ordered Cd₀.₅Zn₀.₅Sb₀.₅As₀.₅ in P2₁2₁2₁, No. 19 | ML-HSEsol | estimated VBM–CBM gap: 0.58 eV
Cu₇V₃Nb₂KO₁₉ in P1, No. 1 | ML-HSE06 | estimated VBM–CBM gap: 1.69 eV
ordered Na₀.₈₇₅K₀.₁₂₅Ag₄F₅ in P4, No. 75 | ML-G0W0 with spin-orbit coupling | estimated VBM–CBM gap: 1.83 eV
Ca₂OSe in Pmmn, No. 59 | ML-HSE06 | estimated VBM–CBM gap: 3.44 eV
RbSb3O8 in C2/c | ML-DD-r²SCANH with spin-orbit coupling | estimated VBM–CBM gap: 5.31 eV
V₂NaO₄ in P1̄, No. 2 | ML-HSE06 | estimated VBM–CBM gap: 1.74 eV
LiNbAlB6 in P-6m2 | ML-HSE06 | estimated VBM–CBM gap: 0.00 eV
Sn₂Sc₃Y₉Ge₄S₆ in C2/m, No. 12 | ML-HSE06 | estimated VBM–CBM gap: 0.00 eV
Li₂SiS₃ in P2₁/c, No. 14 | ML-G0W0 with spin-orbit coupling | estimated VBM–CBM gap: 5.28 eV
Cu₈AuIn₇C₃₂N₃₂ in P4̄2m, No. 111 | ML-HSE06 | estimated VBM–CBM gap: 2.68 eV
C₁₀H₁₀Cl₄I₂N₂O₂U in C2/m, No. 12 | ML-HSE06 | estimated VBM–CBM gap: 3.49 eV
InTlCs₂F₆ in Fm3̄m, No. 225 | ML-HSE06 | estimated VBM–CBM gap: 5.42 eV